tetragonal CuVMgGe [P4/nmm]; ML-DFT (r2SCAN); reflectance (λ = 550 nm): 52.8 %
monoclinic Au3MoFe4MgLa3 [P21/m]; ML-DFT (r2SCAN); reflectance (λ = 550 nm): 54.8 %
tetragonal Al7CaGe2 [I4/mmm]; ML-DFT (r2SCAN); reflectance (λ = 550 nm): 68.8 %
tetragonal Cu3BaSb [P4/nmm]; ML-DFT (r2SCAN); reflectance (λ = 550 nm): 49.6 %